Surrogate-model predictions

[surrogate HSE] corundum aluminium oxide, iron–vacancy pair moving on the aluminum sublattice, q = -2: migration barrier = 2.43 eV
[ML-HSE] 4H-carborundum, (In_Si + Niᵢ) complex (remark: shallow levels aren't counted): transition level ε(+/0) measured from the VBM = 0.55 eV
[ML-predicted HSE] HfO2 [Pca21], Mn on Hf's site next to interstitial C (remark: shallow levels aren't counted): transition level ε(3+/2+) measured from the VBM = 2.05 eV